All results below come from a machine-learned surrogate that estimates what the named method would give; none is a calculation or measurement. Some random noise has been added.

Using ML-predicted DFT-r2SCAN, we find that the segregation energy (energy change on moving the dopant from inside the semiconductor to its most stable interface site) for substitutional antimony on the Si site where Pd<sub>2</sub>Ge (Fe2P type) meets Si(111) (remark: an idealized interface) is -0.56 eV.
The ML-predicted r2SCAN+rVV10 data give the relaxed adhesion energy (work per area to split the interface, minimized over which surface keeps the impurity) for a layer of Sn(100) on a substrate of rock salt-structured TaN(001) with 12.5 atoms of sulfur per square nanometre sandwiched between them (remark: this method has passed no lab check, and failed one on pairs that react) as 1.20 J/m2.
This section concerns a complex of substitutional C and substitutional S in Si (silicon), whose E_bind (neutral defects, > 0 is attractive) in ML-predicted DFT-HSE06 is 1.37 eV.
We report the ML-predicted DFT-r2SCAN dopant segregation energy (positive if the dopant prefers the semiconductor interior to every interface site) for zirconium at an interstitial site at the interface between YNi and Ge(110) (remark: an idealized interface) as -2.0 eV.
In ML-predicted DFT-r2SCAN, the interfacial segregation energy (energy at the preferred interface site, taking the semiconductor interior as zero) associated with iron at an interstitial site at the junction of YSi and Ge(110) (remark: an idealized interface) is about -2.9 eV.
The ML-predicted DFT-HSE06 prediction for the capture energy (drop in energy on adding one neutral interstitial to the neutral cluster) of the Na_i defect added to a single GeV defect in Si is about 2.17 eV.
Modelling a complex of an interstitial silver atom and an interstitial cobalt atom in germanium with ML-predicted DFT-HSE06, one finds that the Eb for neutral defects (positive if bound) is about 0.4 eV.
For a pair made of substitutional Ti and substitutional Fe (Ti<sub>Si</sub>–Fe<sub>Si</sub>) in diamond cubic elemental silicon, the E<sub>bind</sub> (neutral defects, positive if bound) at the ML-predicted DFT-HSE06 level of theory is 1.3 eV.
Note that the ML-predicted DFT-r2SCAN bulk-to-interface segregation energy for a single oxygen interstitial at the junction of Ta<sub>2</sub>Si (CuAl2 type) and SiGe(001) (remark: an idealized interface) is about -0.63 eV.
The ML-predicted DFT-HSE06 binding energy Eb for neutral defects (positive if bound) for the Bi_Si–H_i center in Si is 0.2 eV.
Using ML-predicted DFT-HSE06, we find that the pair binding energy (energy of the isolated neutral defects minus that of the neutral pair) for a defect pair in ML MoTe<sub>2</sub> with substitutional phosphorus on the Te site next to a single tantalum adatom is 0.91 eV.
